1. lanthanum yttrium magnesium oxide LaYMgO4 (P4/nmm, No. 129), migration of the oxygen vacancy, ion charge: -2, path: the easiest: ML-r2SCAN on a learned potential's paths migration barrier 0.52 eV
2. Mo3Sb4 (R-3), Sb migration by the vacancy mechanism, path: the easiest: ML-r2SCAN on a learned potential's paths migration barrier 0.92 eV